# Machine-learning estimates for real and hypothetical materials (not simulated directly)

[ML-r2SCAN] Ru3Pt on top of a-HfO2 (remark: a learned potential made the glass; this method failed a lab check): effective work function of the metal on the dielectric = 4.6 eV
[ML-HSE06 + spin-orbit coupling] In0.75Ga0.25P/GaAs heterojunction, (001) orientation, at the in-plane lattice constant of GaAs (remark: this method failed a lab check): conduction band discontinuity ΔEc (positive if higher in GaAs) = 0.1 eV
[ML-r2SCAN+rVV10] monoclinic Sr3Si2As4(001) (C2/c, #15), from the bulk band edges: ionization energy = 4.2 eV
[ML-HSE06] monoclinic LaRbTe2O8 (C2/c, #15), lanthanum vacancy (remark: further charges may be stable): acceptor ionization energy (0/-1) = 1.6 eV
[ML-r2SCAN] amorphous Si22.8B13.3Y1.9O49.7N12.4 (remark: a learned potential made the glass): E_form = -2.5 eV per atom
[ML-r2SCAN+rVV10] rhombohedral BaTl2Se2(0001) (R-3m, #166): ionization energy = 4.3 eV
[ML-HSE06] triclinic C14H6K2O18Tb2(01-1) (P-1, #2), from the bulk band edges (remark: 4f levels left out): ionization energy = 7.1 eV
[ML-r2SCAN with HSE06 band edges] BaSi6 in contact with AlN (10-10) (remark: this method failed a lab check): n-SBH = 2.0 eV
[ML-r2SCAN+rVV10] rhombohedral MgGeF6(10-11) (R-3, #148): ionization energy = 10.0 eV
[ML-PBEsol] monoclinic In2Ti (C2/m, #12): ΔHf = -0.2 eV per atom
[ML-HSE06 + spin-orbit coupling] CdS0.75Te0.25/MgSe0.8125Te0.1875 heterojunction, (001) orientation, at the in-plane lattice constant of Zn0.25Cd0.75Se (remark: this method failed a lab check): valence band discontinuity ΔEv (positive if higher in CdS0.75Te0.25) = 0.5 eV
[ML-r2SCAN] triclinic W2LiNdO8 (P-1, #2): me* = 6 m₀